These calculated values have been blurred a little, so none is exact

* wurtzite AlN [P63mc], Sc substituting for Al as a nearest neighbour of one Ca atom in place of a host Al atom: approximate HSE06 binding energy (positive if they attract) (Ca_Al(0) + Sc_Al(0) → Ca_Al–Sc_Al(0)) -0.28 eV
* monoclinic HfO2, nitrogen substituting for oxygen next to niobium substituting for hafnium: approximate HSE06 stabilization energy of the pair in N_O(+2) + Nb_Hf(+1) → N_O–Nb_Hf(+3) -0.19 eV
* wurtzite GaN, C replacing a N atom next to a Sc atom occupying a Ga site: approximate HSE06 binding energy associated with C_N(0) + Sc_Ga(0) → C_N–Sc_Ga(0) 0.02 eV
* monoclinic ZrO2, complex of substitutional magnesium on the zirconium sublattice and tantalum replacing a zirconium atom: approximate HSE06 E_B (neutral) 2.5 eV
* 4H-SiC [P63mc], O substituting for C next to the Ge-on-Si substitution: approximate HSE06 energy gain upon Ge_Si(0) + O_C(0) → Ge_Si–O_C(0) 0.92 eV
* beta-Ga2O3 [C2/m], magnesium replacing a gallium atom paired with a S_O substitution: approximate HSE06 association energy for Mg_Ga(-1) + S_O(0) → Mg_Ga–S_O(-1) -0.07 eV
* crystalline InGaZnO4, with Ga and Zn ordered in rows, F at an interstitial site adjacent to a single Hf atom replacing In: approximate HSE06 (remark: Hf_In–F_i(+2) can rearrange into a lower defect; Hf_In–F_i can rearrange into a lower defect; F_i(+1) can rearrange into a lower defect; F_i can rearrange into a lower defect) binding energy for Hf_In(+1) + F_i(+1) → Hf_In–F_i(+2) -0.1 eV